At the ML-r²SCAN+rVV10 level, cubic Cl6Cs2LiSb [Fm-3m] shows a vibrational free energy (1000 K) of -502 meV/atom.